Neural-network predictions for real and hypothetical materials (not first-principles results).

With an ML model of a dielectric-dependent hybrid + SOC, we obtain for KTa0.75Sb0.25O3/SrSnO3 on SrTiO3(001) (remark: this method failed a lab check) a valence band offset (KTa₀.₇₅Sb₀.₂₅O₃ relative to SrSnO₃) of 0.15 eV.
Calculations on the α-Ga₂O₃(0001)/TiC interface with ML-r²SCAN yield an interfacial energy of -2.69 J/m2.
With ML-r²SCAN, we obtain for NaCuHfS3 in Cmcm a G of 26.6 GPa.
With ML-r²SCAN, we obtain for a (011)-oriented MgAg₃Ga surface in No. 14 a surface formation energy of 0.88 J/m2.
Calculations on YInTe₂ in No. 160 with ML-HSE06+D3 yield an estimated energy band gap of 0.28 eV.
Calculations on Sc₂RhIr in No. 123 with ML-r²SCAN yield a ħω_p of 3.90 eV.
With ML-r2SCAN+rVV10, we obtain for a (0001)-oriented Ho₂CF₂ surface in No. 164 (remark: 4f levels left out) an IP of 4.04 eV.
With ML-r2SCAN+rVV10 with HSE06 band edges, we obtain for a Sn_In center in Ba₃In₂P₄ in No. 15 (remark: further charges may be stable) an E(0/1+) - E_VBM of 1.44 eV.
Calculations on a dilute solid solution of yttrium in fcc Cu with ML-r²SCAN yield a dissolution energy from the elemental solute of 1.07 eV.
Calculations on Sr₄GaNbO₈ in No. 65 with ML-r²SCAN yield a lattice contribution to the thermal conductivity at 300 K (directional average, single isotope per element, r2SCAN + BTE) of 3.5 W/m-K.
With ML-r2SCAN, quasi-harmonic to first order, we obtain for C14H14OSe in P-1 a direction-averaged linear expansion coefficient αL(300 K) computed with the r2SCAN functional of 23.6 ppm/°C.
With ML-HSE06, we obtain for Mg₁₂Ru₃TaO₂₈ in No. 1 an estimated energy band gap of 0.75 eV.
With ML-r2SCAN+rVV10 with HSE06 band edges, we obtain for Nb(110) on YPO4(100) (zircon structure) an electron injection barrier of 3.07 eV.
With ML-r²SCAN, we obtain for a (131)-oriented Ba₂Al₂Te₅ surface in No. 36 an IP of 4.93 eV.
With ML-r²SCAN, we obtain for Co₂₁Fe₇₃Ni₆ metallic glass (remark: a learned potential made the glass; the modulus is about 15% above a fully relaxed glass's) an E of 155 GPa.
Calculations on a-As₁₀Ge₂₈P₁₁Sb₅₁ with ML-r2SCAN+rVV10 (remark: a learned potential made the glass) yield an E of 40.9 GPa.